A machine-learned model estimated all of the following values to approximate the stated functional; they are not calculations or measurements. Some random noise has been added.

Q: What is the surrogate HSE06 stepwise interstitial binding energy for the Li interstitial trapped by a vacant site bordered by four As in substitutional positions in germanium (remark: all defects neutral)? A: 2.1 eV.
For the nearest-neighbour configuration of the Mg_W substitutional defect and the Sb_W substitutional defect in bulk 2H-WSe2 (remark: all defects neutral), the defect-pair binding energy at the surrogate HSE06 level of theory is 1.0 eV.
Note on the Al(111)/AlN(10-10) (wurtzite structure) stack with a sheet density of 4.9e14 Mn atoms per cm² between the layers (remark: this method failed its lab check): relaxed work of separation with surrogate r2SCAN+rVV10 is about 2.0 J/m2.
Going by surrogate HSE06, the incremental binding energy (separate cluster and interstitial minus the combined complex, all neutral) for the Ti interstitial added to a single BV defect in Si should be 3.9 eV.
We report the surrogate r2SCAN bulk-to-interface transfer energy (dopant energy at the best interface site minus that in the semiconductor) for the Sb-on-Si substitution at the buried interface of Mn5Ge3-covered SiGe(110) (remark: an idealized interface) as about -1.2 eV.
The entry for one As atom in place of a host Te atom and the O_i defect side by side in ZnTe records the surrogate HSE06 association energy (energy released on pairing, with all species neutral) as about 0.9 eV.
For the bulk-to-interface transfer energy (dopant energy at the best interface site minus that in the semiconductor) for N at an interstitial site at an interface site in the Os (hcp)/Si(110) stack (remark: an idealized interface), the surrogate r2SCAN value is -1.96 eV.
The predicted dopant segregation energy for the Pt_i defect at the interface of Ti2In5 on Si(111) (remark: an idealized interface), using surrogate r2SCAN, is -2.0 eV.
For an interstitial vanadium atom trapped by a vacancy decorated with one Al on adjacent substitutional sites in silicon, the sequential binding energy (energy with which the preformed neutral cluster holds one further neutral interstitial) expected from surrogate HSE06 is 2.3 eV.
For the dopant segregation energy of one Hf atom in an interstitial position at the interface of Si(110) with an overlayer of ZrC (remark: an idealized interface), surrogate r2SCAN yields about -2.4 eV.
The predicted bulk-to-interface transfer energy (dopant energy at the best interface site minus that in the semiconductor) for the Au2Ga/Si(110) heterointerface hosting an extra W atom between lattice sites (remark: an idealized interface), using surrogate r2SCAN, is -1.6 eV.
The interface segregation energy (referenced to the dopant inside the semiconductor, negative if the best interface site attracts it) for the Nb (bcc)/SiGe(001) interface with Zn substituting for Si (remark: an idealized interface), according to surrogate r2SCAN, is -1.7 eV.
The predicted separation energy per unit area (after relaxation, impurity kept on the side that minimizes the energy) for Pb(111) on NbB(010) (CrB structure) with C at 8.8 atoms per nm² between them (remark: this method has passed no lab check, and failed one on pairs that react), using surrogate r2SCAN+rVV10, is 0.8 J/m2.
The surrogate r2SCAN value of the film-substrate work of separation (including relaxation, with the impurity remaining on the surface where it is more stable) for the Au(001)/VB(111) (CrB structure) interface after the addition of an amount of C equivalent to 0.67 ML (remark: not checked against measurements) is 1.3 J/m2.
With exchange and correlation described by surrogate HSE06, the neutral-pair binding energy (positive when the pair is more stable than its separate neutral parts) for the Sc_Ge substitutional defect and one Mn atom in an interstitial position in adjacent positions in the SiGe lattice is 1.7 eV.
[surrogate HSE06] The association energy (energy released on pairing, with all species neutral) for C at a site normally held by Zn in the first coordination shell of Te substituting for O in wurtzite ZnO is 0.4 eV.
The surrogate HSE06 functional places the pairwise binding energy for SiGe, ordered as zinc blende (the real alloy is random) with Nb substituting for Si sitting right next to the Y_Ge substitutional defect (remark: all defects neutral) at 3.70 eV.
When a pair of adjacent defects in SiGe, ordered as zinc blende (the real alloy is random) comprising vanadium at an interstitial site and Re substituting for Si is treated with surrogate HSE06, the binding energy (energy released when two neutral defects form a neutral pair) is about 2.5 eV.
